# Values estimated by a neural network for materials that may not exist

- Co₂B (dicobalt boride) [I4/mcm], cobalt diffusion via vacancies, path: the easiest: ML-r2SCAN on a learned potential's paths diffusion barrier 1.5 eV
- Ti3Sn7O20 [Cmmm], Sb on Sn's site: ML-r2SCAN with HSE06 band edges (remark: further charges may be stable) (+1/0) defect level above the top of the valence band 3.1 eV
- YNb₂O₆Br [Pnma]: ML-DFT-r2SCAN hole effective mass mh* 2.6 m₀
- Gd on diamond(110): ML-DFT-r2SCAN interfacial energy 2.6 J/m2
- glassy Se₃₀Sb₂₉Ta₂₇Te₁₄: ML-r2SCAN+D3 (remark: a learned potential made the glass) predicted E_gap (excl. tail states) 1.6 eV
- Sc₂Si₂O₇(110)/AgScSe₂(101̄0) interface: ML-r2SCAN+rVV10 with HSE06 band edges hole barrier from Sc₂Si₂O₇ into AgScSe₂ -3.6 eV
- Ca9Ag20Te8Se3 [P-3m1], (20-21) surface: ML-DFT-r2SCAN surface energy γ 0.6 J/m2
- glassy Hf₀.₅Al₀.₂₃Sc₀.₁₈Zr₀.₀₉O₁.₂₆N₀.₃₆: ML-r2SCAN+rVV10 (remark: a learned potential made the glass) density 7.2 g/cc